# Approximate values from a learned model for materials that may not exist (not calculations)

## Pnma CaTiO3(100) on R-3 ZnPtF6(12-32)
ML-r2SCAN+rVV10 results
interface dipole: -1.91 eV